Rb2CrF6 (space group I4/mmm); ML-HSE06; estimated band gap 3.10 eV
FeIrSrZn intermetallic (space group I-4m2); ML-HSE06; estimated band gap 0.00 eV
Pd6Co4ZnMn2Mg3 (space group Cmmm); ML-HSE06; estimated band gap 0.00 eV
La2CoTiS5 (lanthanum cobalt titanium sulfide) (space group P21/m); ML-G0W0 with spin-orbit coupling; estimated band gap 0.79 eV
K2Bi2US6 (potassium bismuth uranium sulfide) (space group C2/m); ML-HSE06; estimated band gap 2.69 eV
Ba3SnO (barium tin oxide) (space group P63/mmc); ML-DD-r2SCANH; estimated band gap 0.73 eV
CsAs(SO4)2 (space group P-3); ML-HSE06; estimated band gap 5.73 eV
ZnInCrS4 (zinc indium chromium sulfide) (space group Imma); ML-HSE06 with spin-orbit coupling; estimated band gap 2.36 eV
Ba2Ni(OH)6 (space group P21/c); ML-HSE06; estimated band gap 5.26 eV
LaYRuPd intermetallic (space group F-43m); ML-HSE06; estimated band gap 0.00 eV
Cu3CrO4 (copper chromium oxide) (space group P-43m); ML-HSE06; estimated band gap 0.00 eV
CaAlZnGa2As3Se2 (space group P1); ML-G0W0 with spin-orbit coupling; estimated band gap 2.00 eV
Ti6Nb5Pt intermetallic (space group Immm); ML-HSE06; estimated band gap 0.00 eV
Cs2K3UO6 (space group P21); ML-HSE06; estimated band gap 3.62 eV
Zr3RuS6 (zirconium ruthenium sulfide) (space group R-3); ML-HSE06; estimated band gap 0.00 eV
V4Si4SeS3 (space group P-42m); ML-HSE06; estimated band gap 0.00 eV
Ga4Bi3As (space group P-43m); ML-HSE06; estimated band gap 0.00 eV
RbAlTe2 (rubidium aluminum telluride) (space group C2/c); ML-HSE06; estimated band gap 2.91 eV
Nb3Ni5Sb5 (niobium nickel antimonide) (space group C2); ML-HSE06; estimated band gap 0.73 eV
Na2AgAlP2 (sodium silver aluminum phosphide) (space group Ibam); ML-HSE06; estimated band gap 1.81 eV
CuGeSnTe2 (space group Fddd); ML-HSE06; estimated band gap 0.00 eV
Sr2TcO4 (strontium technetium oxide) (space group I4/mmm); ML-HSE06; estimated band gap 2.80 eV
HgGaO2 (mercury gallium oxide) (space group C2/m); ML-HSE06; estimated band gap 1.14 eV
InBr7 (indium bromide) (space group P-1); ML-HSE06; estimated band gap 2.65 eV
HfLiIO6 (space group R-3); ML-HSE06; estimated band gap 4.35 eV
C3H10CdPbO7P (space group Cc); ML-HSE06; estimated band gap 5.49 eV
LiTiON (space group Pca21); ML-GW (G0W0 from r2SCAN); estimated band gap 3.57 eV
Cd7CoCr22S40 (cadmium cobalt chromium sulfide) (space group C2); an ML model of an optimally tuned hybrid with spin-orbit coupling; estimated band gap 1.67 eV
Mn3Ta3HfSe2O20 (space group P-31c); ML-HSE06; estimated band gap 2.68 eV
Sm2MgO4 (samarium magnesium oxide) (space group Cmce); ML-G0W0 with spin-orbit coupling (remark: 4f levels left out); estimated band gap 5.37 eV
CuInSnS4 (copper indium tin sulfide) (space group P-1); ML-HSE06; estimated band gap 1.51 eV
RhZn8Al7Sb16 (rhodium zinc aluminum antimonide) (space group I-4); ML-HSEsol; estimated band gap 0.17 eV